ML-r2SCAN+rVV10 gives amorphous Zr84Mg16 oxynitride with 24% N (remark: a learned potential made the glass) a density of 5.26 g/cm3.
ML-hybrid DFT (HSE06) predicts that trigonal Re<sub>2</sub>O<sub>5</sub>F<sub>4</sub> [No. 164] has an estimated band gap E<sub>g</sub> of 4.89 eV.
ML-DFT (r2SCAN) gives Cd<sub>3</sub>Mn on an a-Al<sub>2</sub>O<sub>3</sub> substrate (remark: a learned potential made the glass) a work of separation with slabs frozen at the interface geometry of 0.52 J m⁻².
ML-r2SCAN+rVV10 with HSE06 band edges gives a film of hexagonal ZrNi<sub>3</sub>(10-10) on cubic CaF<sub>2</sub>(111) (remark: this method failed a lab check) an n-type Schottky barrier of 2.74 eV.
ML-r2SCAN+rVV10 with HSE06 band edges gives a monoclinic SrGeO<sub>3</sub>(10-1)/cubic SrZrO<sub>3</sub>(110) stack a valence band lineup (SrGeO<sub>3</sub> measured from SrZrO<sub>3</sub>) of -1.05 eV.
ML-DFT (r2SCAN) gives triclinic CaAsLaS<sub>3</sub> [No. 1] (remark: without LO-TO splitting) a highest-frequency Γ mode without LO–TO splitting of 330 1/cm.
ML-DFT (r2SCAN) predicts that a dilute Al solute in cubic manganese metal [No. 213] has a dissolution energy from the elemental solute of -0.66 eV.
ML-DFT (r2SCAN) gives rhombohedral Y<sub>2</sub>Te<sub>2</sub>Se [No. 166] an optical dielectric constant calculated with r2SCAN of 7.50.
ML-r2SCAN+rVV10 gives LaRu2OsSi4 [P-1] a G-modulus of 87 GPa.
ML-DFT (r2SCAN) gives monoclinic La<sub>4</sub>Ga<sub>6</sub>O<sub>15</sub> [No. 8] an effective mass of holes of 7.2 m₀.
ML-DFT (r2SCAN) predicts that hexagonal Y<sub>2</sub>Be<sub>2</sub>SiSe<sub>7</sub> [No. 194] has an electronic dielectric constant of 6.56.
ML-r2SCAN+rVV10 gives amorphous Li22Te78 (remark: a learned potential made the glass) a ΔE<sub>f</sub> of -0.15 eV/atom.
ML-hybrid DFT (HSE06) predicts that orthorhombic RbGe<sub>3</sub>P<sub>3</sub> [No. 26] has an electronic dielectric constant of 7.52.
ML-DFT (r2SCAN) gives a-GeO<sub>2</sub>–SrO (62 mol% GeO<sub>2</sub>, 38 mol% SrO) (remark: a learned potential made the glass) a formation energy E<sub>f</sub> of -2.49 eV/atom.
an ML model of a learned potential gives a-Ga<sub>51</sub>As<sub>36</sub>Sb<sub>13</sub> a density of 5.01 g/cm3.
ML-r2SCAN+rVV10 gives Re(0001) on Ca-ended CaZrO3(010) (orthorhombic perovskite structure) (remark: this method failed a lab check) a work of separation of 1.30 J m⁻².